Q: What does ML-r²SCANh give for rhombohedral Cu2 Mg3 S4 (space group R-3m)?
A: The estimated energy band gap is 2.6 eV.